Estimated by a model fitted to DFT

h-boron nitride (P6_3/mmc), Ca incorporated on the B sublattice next to a N vacancy (Ca_B–V_N) by ML-estimated DFT-HSE06 => complex binding energy (Ca_B^× + V_N^• → (Ca_B–V_N)^•, energy cost of separating the pair) 4.1 eV
TiN (Fm-3m), I migration by the vacancy mechanism, rock-salt, on Ti's site, paired with a vacancy of Ti by surrogate DFT-r2SCAN => migration barrier 4.18 eV
monoclinic hafnium oxide (P2_1/c), Cu incorporated on the Hf sublattice next to C in an interstitial position (Cu_Hf–C_i) by ML-DFT-HSE06 => complex binding energy (E_F at the CBM, energy cost of separating the pair) -0.75 eV
diamond cubic silicon, substitutional Cr impurity next to Mn in an interstitial position (Cr_Si–Mn_i) by ML-estimated DFT-HSE06 => complex binding energy (Cr_Si^× + Mn_i^• → (Cr_Si–Mn_i)^•, energy cost of separating the pair) 0.82 eV
4H-silicon carbide (P6_3mc), Br incorporated on the Si sublattice next to F in an interstitial position (Br_Si–F_i) by ML-predicted DFT-HSE06 (remark: shallow levels aren't counted) => (+/0) defect level above the top of the valence band 1.69 eV
C (carbon) (Fd-3m), Co in an interstitial position next to Li in an interstitial position (Co_i–Li_i) by ML-estimated DFT-HSE06 => complex binding energy (neutral defects, energy cost of separating the pair) 2.51 eV
2H-molybdenum disulfide (P6_3/mmc), Mg incorporated on the Mo sublattice next to Re incorporated on the Mo sublattice (Mg_Mo–Re_Mo) by surrogate DFT-HSE06 => complex binding energy (Mg_Mo′ + Re_Mo^• → (Mg_Mo–Re_Mo)^×, energy cost of separating the pair) 0.64 eV
MgO (magnesium oxide) (Fm-3m), Na incorporated on the Mg sublattice next to Cr in an interstitial position (Na_Mg–Cr_i) by ML-estimated DFT-HSE06 => complex binding energy (neutral defects, energy cost of separating the pair) 5.44 eV
α-quartz silica (P3_221), Hf incorporated on the Si sublattice next to interstitial Si (Hf_Si–Si_i) by ML-DFT-HSE06 (remark: shallow levels aren't counted) => (3+/2+) defect level above the top of the valence band 0.17 eV
wurtzite ZnO (P63mc), Hf on Zn's site next to a vacancy of O by ML-estimated DFT-HSE06 => complex binding energy (neutral defects, energy cost of separating the pair) -0.36 eV
θ-Al2O3 (C2/m), W on Al's site next to interstitial Mn by ML-DFT-HSE06 => complex binding energy (W_Al^× + Mn_i^× → (W_Al–Mn_i)^×, energy cost of separating the pair) 1.08 eV
β-gallium oxide, Lu incorporated on the Ga sublattice next to Nb incorporated on the Ga sublattice (Lu_Ga–Nb_Ga) by ML-DFT-HSE06 => complex binding energy (Lu_Ga^× + Nb_Ga^•• → (Lu_Ga–Nb_Ga)^••, energy cost of separating the pair) 0.13 eV